formula & symmetry & functional & remark & top zone-centre optical mode [cm⁻¹] \\
\hline
Bi4W2TeO15 & P1 & ML-r2SCAN+U & without LO-TO splitting & 918 \\
Heusler AlPt$_2$Sc & - & ML-r2SCAN & without LO-TO splitting & 283 \\
CoF2 & P-31m & ML-r2SCAN+U & without LO-TO splitting & 470 \\
tetragonal In$_7$Ta$_3$Sc$_7$S$_4$ & I4/mmm & ML-r2SCAN & without LO-TO splitting & 381 \\